ML estimates (not simulated directly)

Mg in Ni at 650 K; ML-r2SCAN; segregation free energy at grain boundaries (ΔF_seg): -0.56 eV